Surrogate-model predictions

{"compound": "monoclinic HfO₂", "space_group": "P2₁/c", "system": "pair made of an O-on-Hf antisite and the vanadium interstitial", "method": "ML-predicted HSE06", "remark": "shallow levels aren't counted", "transition level above valence band (-4/-5) [eV]": 5.49}